Predictions of a model fitted to DFT for known or invented materials (not calculations)

Compound, Symmetry, Case, Functional, Remark, Result
Pm-3n W(100) on I4/mcm CsN3(112), -, -, ML-r2SCAN+rVV10, this method failed a lab check, work of separation 1.48 J m⁻²
IrTe2/1L-WSe2 contact, -, -, ML-r2SCAN+rVV10 with HSE06 band edges, this method failed a lab check, barrier height Φ_Bn 1.24 eV
"Ba0.5Pb0.5Zr0.5Sn0.5O3/Ba0.5Sr0.5ZrO3, strained to BiInO3 (001)", -, -, an ML model of a dielectric-dependent hybrid + SOC, this method failed a lab check, conduction band lineup (second layer measured from the first layer) 0.34 eV
"fcc Pt(100)/tetragonal Sr4As2O(001) interface, lattice match 2", -, -, ML-r2SCAN+rVV10 with HSE06 band edges, this method failed a lab check, barrier height Φ_Bn 0.48 eV
LiGeBO4, I-4, Zn on B's site, ML-r2SCAN with HSE06 band edges, further charges may be stable, E(0/-) - E_VBM 2.03 eV
SmBiS3, Pnma, (100) surface, ML-r2SCAN+rVV10, 4f levels left out, VBM depth below vacuum 5.76 eV
I41/a NbO2(101) on I41/amd YPO4(110), -, -, ML-r2SCAN+rVV10, this method failed a lab check, work of separation 1.04 J m⁻²
Sr2PdGeO6, P-1, "strontium vacancy (Va_Sr) diffusion, ion charge: 2, path: the easiest", ML-HSE06 on a learned potential's paths, -, migration energy 2.68 eV
Ag2HfF6, P-62m, niobium substitutional on hafnium, ML-DFT-HSE06, further charges may be stable, E(+/0) - E_VBM 3.10 eV
Li2IrS3, C2/m, -, ML-G0W0 with spin-orbit coupling, -, estimated E_gap 0.88 eV
V4GaGe, P4/mmm, -, ML-DFT-r2SCAN, -, estimated E_gap 0.00 eV
Ba4Na2Sn3O10, P-1, -, ML-r2SCAN+rVV10, -, valence-band hole effective mass 1.64 m_e